# Approximate values from a learned model for possibly hypothetical materials (not simulated directly)

Within ML-HSE06 hybrid DFT, Cl on O's site in HgMgO2 [R-3m] (remark: further charges may be stable) is found to have a charge-state transition level (1+/0) referenced to the VBM of 2.5 eV.

Within ML-r²SCAN with HSE06 band edges, a S_i center in orthorhombic calcium hafnium sulfide (CaHfS3) [Pnma, orthorhombic] (remark: further charges may be stable) is found to have a charge-state transition level (1+/0) referenced to the VBM of 0.6 eV.

Within ML-HSE06 hybrid DFT, a Zr_V center in monoclinic V2O3(SeO3)2 [P2_1/c, monoclinic] (remark: further charges may be stable) is found to have a charge-state transition level (1+/0) referenced to the VBM of 1.0 eV.

C on N's site in C5H6N6S4 [P-1] was studied in ML-HSE06 hybrid DFT (remark: further charges may be stable), where its charge-state transition level (1+/0) referenced to the VBM equals 0.5 eV.

Within ML-r²SCAN with HSE06 band edges, Pr on Sn's site in BaCu2SnS4 [P3121] (remark: further charges may be stable; 4f levels left out) is found to have a charge-state transition level (1+/0) referenced to the VBM of 0.2 eV.

As vacancy in Sc3AsO6 [P-1] was studied in ML-HSE06 hybrid DFT (remark: further charges may be stable), where its charge-state transition level (1+/0) referenced to the VBM equals 1.2 eV.

A Se_P center in orthorhombic lanthanum aluminum phosphide (La2AlP3) [Pnma, orthorhombic] was studied in ML-DD-RSH-CAM (remark: further charges may be stable), where its charge-state transition level (1+/0) referenced to the VBM equals 0.6 eV.

A Cl_O center in monoclinic lanthanum yttrium oxide (LaY7O12) [C2/c, monoclinic] was studied in ML-HSE06 hybrid DFT (remark: further charges may be stable), where its charge-state transition level (1+/0) referenced to the VBM equals 4.7 eV.

F on O's site in Sb10Mo3O24 [C2] was studied in ML-HSE06 hybrid DFT (remark: further charges may be stable), where its charge-state transition level (1+/0) referenced to the VBM equals 2.5 eV.

Within ML-HSE06 hybrid DFT, a Sr_Dy center in orthorhombic strontium dysprosium oxide (SrDy2O4) [Pnma, orthorhombic] (remark: further charges may be stable; 4f levels left out) is found to have a charge-state transition level (1+/0) referenced to the VBM of 0.3 eV.

Interstitial As in YAsS4 [I-4] was studied in ML-HSE06 hybrid DFT (remark: further charges may be stable), where its charge-state transition level (1+/0) referenced to the VBM equals 1.6 eV.

A Sn_i center in monoclinic titanium barium tin nitride (TiBa2SnN4) [P2_1/m, monoclinic] was studied in ML-HSE06 hybrid DFT (remark: further charges may be stable), where its charge-state transition level (1+/0) referenced to the VBM equals 2.0 eV.

Within ML-DD-RSH-CAM, a V_As center in cubic ordered MgSn0.5Si0.5As2 [P23, cubic] (remark: further charges may be stable) is found to have a charge-state transition level (1+/0) referenced to the VBM of 1.0 eV.

F vacancy in Cs4Se4IO12F3 [P21/c] was studied in ML-DD-RSH-CAM (remark: further charges may be stable), where its charge-state transition level (1+/0) referenced to the VBM equals 3.8 eV.

A F_Se center in monoclinic AgInTeSe [Cc, monoclinic] was studied in ML-HSE06 hybrid DFT (remark: further charges may be stable), where its charge-state transition level (1+/0) referenced to the VBM equals 0.9 eV.

An O_i center in orthorhombic CaSeO4 [Pnma, orthorhombic] was studied in ML-DD-RSH-CAM (remark: further charges may be stable), where its charge-state transition level (1+/0) referenced to the VBM equals 3.4 eV.

Within ML-r²SCAN with HSE06 band edges, O vacancy in Gd2W3O12 [Pbcn] (remark: further charges may be stable) is found to have a charge-state transition level (1+/0) referenced to the VBM of 3.6 eV.

A V_N center in monoclinic MgGeN2 [Cm, monoclinic] was studied in ML-DD-RSH-CAM (remark: further charges may be stable), where its charge-state transition level (1+/0) referenced to the VBM equals 3.2 eV.

A Cd_K center in tetragonal potassium uranium oxide (K2UO4) [I4/mmm, tetragonal] was studied in ML-HSE06 hybrid DFT (remark: further charges may be stable), where its charge-state transition level (1+/0) referenced to the VBM equals 2.8 eV.

Within ML-HSE06 hybrid DFT, a Se_In center in monoclinic ordered In2Si0.5Sn0.5Se [Cc, monoclinic] (remark: further charges may be stable) is found to have a charge-state transition level (1+/0) referenced to the VBM of 0.2 eV.

Within ML-r²SCAN with HSE06 band edges, a Nb_U center in tetragonal cesium uranium oxide (Cs2UO4) [I4/mmm, tetragonal] (remark: further charges may be stable) is found to have a charge-state transition level (1+/0) referenced to the VBM of 1.4 eV.

A Be_i center in orthorhombic cadmium beryllium selenide (CdBeSe2) [Pna2_1, orthorhombic] was studied in ML-DD-RSH-CAM (remark: further charges may be stable), where its charge-state transition level (1+/0) referenced to the VBM equals 2.7 eV.

A Tm_Sb center in orthorhombic AlSbTe [Pnma, orthorhombic] was studied in ML-r²SCAN+rVV10 with HSE06 band edges (remark: further charges may be stable; 4f levels left out), where its charge-state transition level (1+/0) referenced to the VBM equals 0.2 eV.

An Ag_i center in orthorhombic rubidium silver telluride (RbAgTe) [Pnma, orthorhombic] was studied in ML-r²SCAN+rVV10 with HSE06 band edges (remark: further charges may be stable), where its charge-state transition level (1+/0) referenced to the VBM equals 1.5 eV.

A C_O center in orthorhombic W2O3(PO4)2 [Pnma, orthorhombic] was studied in ML-HSE06 hybrid DFT (remark: further charges may be stable), where its charge-state transition level (1+/0) referenced to the VBM equals 3.2 eV.

Within ML-DD-RSH-CAM, a Mg_Al center in triclinic Al6Si3Bi4Se4S5 [P-1, triclinic] (remark: further charges may be stable) is found to have a charge-state transition level (1+/0) referenced to the VBM of 0.2 eV.

Mn on the Y site in monoclinic YCuSe₂ [C2/m, no. 12] was studied in ML-HSE06 hybrid DFT (remark: further charges may be stable), where its charge-state transition level (1+/0) referenced to the VBM equals 0.0 eV.

Within ML-HSE06 hybrid DFT, a Ca_Ag center in tetragonal AgInGeTe4 [I-4, tetragonal] (remark: further charges may be stable) is found to have a charge-state transition level (1+/0) referenced to the VBM of 1.2 eV.

Within ML-r²SCAN with HSE06 band edges, O vacancy in CaAc2ZrO6 [R3] (remark: further charges may be stable) is found to have a charge-state transition level (1+/0) referenced to the VBM of 4.3 eV.

A La_Ca center in trigonal calcium bismuth selenide (Ca2Bi2Se5) [P-3m1, trigonal] was studied in ML-r²SCAN+rVV10 with HSE06 band edges (remark: further charges may be stable), where its charge-state transition level (1+/0) referenced to the VBM equals 1.4 eV.

Within ML-r²SCAN with HSE06 band edges, a La_Sr center in monoclinic strontium aluminum tungsten nitride (Sr3AlWN5) [P2_1, monoclinic] (remark: further charges may be stable) is found to have a charge-state transition level (1+/0) referenced to the VBM of 3.0 eV.

Within ML-r²SCAN+rVV10 with HSE06 band edges, substitutional vanadium on the Ir site in monoclinic gold iridium sulfide (AuIrS2) [C2/c, monoclinic] (remark: further charges may be stable) is found to have a charge-state transition level (1+/0) referenced to the VBM of 0.2 eV.